Within ML-r2SCAN shifted to the HSE06 gap, InTlSe2 (I-42d, no. 122) is found to have a refractive index at 589 nm of 3.19.
Within ML-r2SCAN+U shifted to the HSE06 gap, Ag3P6O20 (C2221, no. 20) is found to have a refractive index at 589 nm of 2.16.
Within ML-r2SCAN shifted to the HSE06 gap, SrTlRbF6 (P-31c, no. 163) is found to have a refractive index at 589 nm of 1.44.
Within ML-r2SCAN+rVV10 shifted to the HSE06 gap, HgMg31Se31 (I4/mcm, no. 140) is found to have a refractive index at 589 nm of 2.57.
Cs4PdAs2Se8 (P-1) was studied in ML-r2SCAN+rVV10 shifted to the HSE06 gap, where its refractive index at 589 nm equals 2.53.
AlCd2KO4 (I-42m, no. 121) was studied in ML-r2SCAN shifted to the HSE06 gap, where its refractive index at 589 nm equals 1.89.
Ag2K2GeTe4 (Fddd, no. 70) was studied in ML-r2SCAN+rVV10 shifted to the HSE06 gap, where its refractive index at 589 nm equals 3.30.
Within ML-r2SCAN+rVV10 shifted to the HSE06 gap, Si10H17BN4O5 (P21, no. 4) is found to have a refractive index at 589 nm of 1.75.
Within ML-r2SCAN+rVV10 shifted to the HSE06 gap, CdC5ONH5Cl2 (Cm, no. 8) is found to have a refractive index at 589 nm of 1.81.
BaMgO3 (C2221) was studied in ML-r2SCAN+U shifted to the HSE06 gap, where its refractive index at 589 nm equals 1.87.
WMg2SrO6 (R3, no. 146) was studied in ML-r2SCAN shifted to the HSE06 gap, where its refractive index at 589 nm equals 2.02.
Rb2SiS3 (Cmcm, no. 63) was studied in ML-r2SCAN+rVV10 shifted to the HSE06 gap, where its refractive index at 589 nm equals 1.99.
TiAg2K2S4 (C222, no. 21) was studied in ML-r2SCAN+rVV10 shifted to the HSE06 gap, where its refractive index at 589 nm equals 2.42.
Bi2Ni6Ca3O18 (P31c, no. 159) was studied in ML-r2SCAN shifted to the HSE06 gap, where its refractive index at 589 nm equals 2.81.
Ga3KF8 (P4/nmm, no. 129) was studied in ML-r2SCAN+rVV10 shifted to the HSE06 gap, where its refractive index at 589 nm equals 1.56.
Within ML-r2SCAN shifted to the HSE06 gap, EuCsRb2F6 (P21/c, no. 14) is found to have a refractive index at 589 nm of 1.39.
SrCaTi2O6 (C2/m, no. 12) was studied in ML-r2SCAN shifted to the HSE06 gap, where its refractive index at 589 nm equals 2.16.
Within ML-r2SCAN+rVV10 shifted to the HSE06 gap, BiMnAgSe3 (Cm, no. 8) is found to have a refractive index at 589 nm of 3.90.
Within ML-r2SCAN shifted to the HSE06 gap+SOC, K3CsI8Br15Cl5 (C2/m, no. 12) is found to have a refractive index at 589 nm of 2.80.
Within ML-r2SCAN shifted to the HSE06 gap, InAuLa2S5 (Cmc21, no. 36) is found to have a refractive index at 589 nm of 3.10.
Within ML-r2SCAN+rVV10 shifted to the HSE06 gap, C7H8P2O2 (P-1) is found to have a refractive index at 589 nm of 1.81.
Within ML-r2SCAN+U shifted to the HSE06 gap, CoCaRb2F6 (P2/m, no. 10) is found to have a refractive index at 589 nm of 1.48.
Within ML-r2SCAN+rVV10 shifted to the HSE06 gap, MgY3Li3Te6O (Cm, no. 8) is found to have a refractive index at 589 nm of 2.92.
C21H28Br2O6 (P-1, no. 2) was studied in ML-r2SCAN+rVV10 shifted to the HSE06 gap, where its refractive index at 589 nm equals 1.70.